Estimated by a model fitted to DFT

surrogate r2SCAN+rVV10 predicts that Fm-3m Pt(110) on I41/a SrZnF4(101) (remark: this method failed a lab check: work of separation) has an ideal work of separation of 0.9 J/m^2. surrogate r2SCAN+rVV10 predicts that a B2 PrHg(110)/rhombohedral LaAlO3(10-14) junction (remark: this method failed a lab check: work of separation) has an ideal work of separation of 1.68 J/m^2. surrogate r2SCAN+rVV10 predicts that a cubic C(111)/cubic ScPtSb(110) junction has an ideal work of separation of 3.42 J/m^2. surrogate r2SCAN+rVV10 gives a hexagonal Ta2GaC(0001)/tetragonal TiAl3(001) junction an ideal work of separation of 4.74 J/m^2.